These calculated values have been blurred a little, so none is exact

{"compound": "monoclinic hafnium oxide", "space_group": "P2_1/c, No. 14", "system": "Li–Ti complex (Li(i)–Ti(Hf))", "method": "approximate HSE06", "trap level E_t − E_v (+1/0) [eV]": 3.26}